Surrogate-model predictions

| crystal | theory | remark | interfacial work of separation [J m-2] |
|---|---|---|---|
| film of tetragonal Zr$_5$Te$_4$(100) on monoclinic lanthanum tantalate (001) | estimated r²SCAN+rVV10 | this method failed a lab check: work of separation | 0.5 |
| film of 1T'-MoTe$_2$(001) on MAX-phase V$_2$GaC(0001) | estimated r²SCAN+rVV10 | - | 2.14 |
| film of cubic FeCo(110) on orthorhombic ruthenium diantimonide (010) | estimated r²SCAN+rVV10 | this method failed a lab check: work of separation | 2.3 |
| film of bcc potassium(110) on orthorhombic molybdenum diphosphide (021) | estimated r²SCAN+rVV10 | - | 1.03 |
| film of hexagonal Ti$_2$InN(0001) on cubic LaCd(100) | estimated r²SCAN+rVV10 | - | 2.81 |
| F-43m Li2AgSb(100) on Fm-3m LaP(100) | estimated r²SCAN+rVV10 | - | 1.03 |
| film of cubic lutetium monosulfide (100) on tetragonal CoGa$_3$(001) | estimated r²SCAN+rVV10 | - | 1.9 |
| Pmc21 AlGaN2(110) [wurtzite (10-10)] on Immm LiC(101) | estimated r²SCAN+rVV10 | - | 1.12 |
| calcium(001) on a MgB-terminated magnesium diboride (10−14) substrate | estimated r²SCAN+rVV10 | this method has passed no lab check, and failed one on pairs that react | 1.87 |
| film of orthorhombic titanium monosilicide (210) on tetragonal CoPt(001) | estimated r²SCAN+rVV10 | - | 4.13 |
| film of cubic Pd$_3$Sn(111) on hexagonal technetium(0001) | estimated r²SCAN+rVV10 | - | 4.36 |
| Pnma ZrPtGe(100) on I4/mmm Y2BiO2(001) | estimated r²SCAN+rVV10 | - | 3.17 |